## W₃V/amorphous ZrO₂ gate stack
ML-r²SCAN results
remark: a learned potential made the glass
unrelaxed work of separation: 3.32 J/m²